ML estimates for possibly hypothetical materials (not simulated directly)

When ZnCo2O4 (Fd-3m) is calculated with ML-r²SCAN+U, the effective mass of electrons is 0.9 mₑ.
When AlSnF7 (C2221) is calculated with ML-r²SCAN, the effective mass of electrons is 0.7 mₑ.
When orthorhombic BiCrO3 is calculated with ML-r²SCAN+U, the effective mass of electrons is 0.7 mₑ.
We ran ML-r²SCAN+rVV10 on C6Br18F4N2Pd (P-1) and found that its effective mass of electrons is 6 mₑ.
When Na2TlUCl6 (R3) is calculated with ML-r²SCAN+U, the effective mass of electrons is 4 mₑ.
When KNaNb2O6 (Amm2) is calculated with ML-r²SCAN, the effective mass of electrons is 0.6 mₑ.
We ran ML-r²SCAN on SrZr4Al2Se4N2O5 (C2) and found that its effective mass of electrons is 1.2 mₑ.
When NdNiB5O10 (P21/c) is calculated with ML-r²SCAN+U, the effective mass of electrons is 29 mₑ.